However they are worded, all statements below give machine-learned estimates of the named method's results, not calculations or measurements. Some random noise has been added.

What does ML-predicted r²SCAN give for the interfacial segregation energy of the Sn_Si substitutional defect at the interface of SiGe(110) with an overlayer of YSb (remark: an idealized interface)? -0.60 eV.
Note on an interstitial vanadium atom at the interface of Bi on Ge(100) (remark: an idealized interface): interface segregation energy (referenced to the dopant inside the semiconductor, negative if the best interface site attracts it) with ML-predicted r²SCAN is -0.95 eV.
Using ML-predicted r²SCAN, we find that the segregation energy (negative when the best interface site is more stable than a site inside the semiconductor) for the Cl interstitial at the interface between NiP and Si(110) (remark: an idealized interface) is about -1.4 eV.
With the ML-predicted HSE06 functional, the total binding energy (neutral cluster relative to all its separate neutral parts, positive if bound) for a dopant-vacancy complex of composition Be3SnV in diamond cubic Si (Fd-3m, #227) works out to about 5.7 eV.
Going by ML-predicted r²SCAN+rVV10, the relaxed adhesion energy (work per area to split the interface, minimized over which surface keeps the impurity) for Sn(100) bonded to LiTaO₃(112̄0) with Cl at 7.4 atoms per nm² in between (remark: this method failed a lab check: a work of adhesion's change between two substrates) should be about 0.92 J m⁻².
In this work, the segregation energy (energy change on moving the dopant from inside the semiconductor to its most stable interface site) for an extra Ni atom between lattice sites at the TiCu/Ge(100) interface (remark: an idealized interface) at the ML-predicted r²SCAN level is about -2.5 eV.
According to ML-predicted r²SCAN, the minimum segregation energy (interface minus semiconductor interior, at the most favourable site) for interstitial Fe where NbH₂ meets Si(110) (remark: an idealized interface) equals -1.6 eV.
If you need the interface segregation energy (referenced to the dopant inside the semiconductor, negative if the best interface site attracts it) for interstitial H sitting between the SrSi (relaxed from COD 1538529) film and the Si(110) surface (remark: an idealized interface), ML-predicted r²SCAN gives -1.5 eV.
What does ML-predicted HSE06 give for the interstitial detachment energy (cost of moving the added interstitial far from the cluster, all species neutral) of diamond-cubic Ge (Fd-3m) containing an extra Al atom between lattice sites attached to a cluster of one Te substituted next to a vacancy? 4.7 eV.
The predicted relaxed separation work for Re(0001)/baddeleyite-structured ZrO₂(1̄11) with C at 4.5 atoms per nm² between film and substrate (remark: not checked against measurements), using ML-predicted r²SCAN, is about 0.9 J m⁻².
This section concerns Ru(0001) deposited over 1.2e15 atoms/cm² of O on B-terminated HfB₂(0001) (remark: not checked against measurements), whose work of adhesion (energy per area to part the interface into relaxed surfaces, leaving the impurity where the energy is lower) in ML-predicted r²SCAN is about 1.2 J m⁻².
Within the ML-predicted HSE06 approximation, the binding energy Eb (positive means attraction) for neutral defects for a pair made of O on a lattice site and a Cl interstitial defect in diamond cubic Si takes the value 3.2 eV.
